formula; space group; method; m_e* [m_e]
Ba5Li2Al4Bi4P4; C2; ML-r2SCAN+rVV10; 0.51